# ML estimates for known or invented materials

When the (100) surface of Sr4Mg(CN2)4F2 (P21/c) (from the bulk band edges) is calculated with ML-r2SCAN, the valence band maximum below the vacuum level is 5.81 eV.
When CsTl3Cd6Te8 (P-3m1) is calculated with ML-r2SCAN+rVV10, the ΔE_f is -0.53 eV/atom.
When a-Si0.96Mg0.04O1.96 is calculated with ML-r2SCAN with HSE06's shift (remark: a learned potential made the glass; this method failed a lab check), the estimated Tauc optical gap is 7.66 eV.
When SrBi(PO4)Cl2 (P2/m) is calculated with ML-r2SCAN+rVV10, the bulk modulus B_0 is 51.2 GPa.
When TlMgPr2Te2Cl5 (P63mc, no. 186) is calculated with ML-r2SCAN+rVV10 (remark: 4f levels left out), the estimated VBM–CBM gap is 2.09 eV.
When Mo2N (P63/mmc, no. 194) is calculated with ML-r2SCAN, the average linear thermal expansion coefficient at room temperature is 5.1 ×10⁻⁶ K⁻¹.
We ran ML-r2SCAN+rVV10 on amorphous W34As28Se33Te5 (remark: a learned potential made the glass) and found that its mass density ρ_m is 8.28 g/cm^3.
We ran ML-HSE06 on a Zn self-interstitial in Sn2ZnO5 (Cmcm, no. 63) (remark: further charges may be stable) and found that its (+/0) thermodynamic transition level above the valence band edge is 2.79 eV.
We ran ML-r2SCAN on the (1-10) surface of Na2LiEr3Se4S2 (P1) and found that its surface energy σ is 0.50 J/m^2.
We ran ML-r2SCAN with HSE06 band edges on a substitutional S impurity at the O site in SrK2P4O12 (I-4, no. 82) (defect formation energy minimized over growth conditions) (remark: further charges may be stable) and found that its formation energy ΔE_f with the Fermi level at the center of the bandgap is 0.73 eV.
When the (2 2 1) surface plane of Ir5Li3 (Cmmm, no. 65) is calculated with an ML model of the study of adsorption in HSE06 (starting from r2SCAN's structures), the hybrid-DFT (HSE06) adsorption energy for *H is -0.97 eV.
We ran ML-r2SCAN+rVV10 on the ZrPtGe(001)/YOF(01-12) interface, coincidence cell 2 (remark: this method failed a lab check) and found that its work per unit area to separate the interface into two free surfaces is 1.08 J/m^2.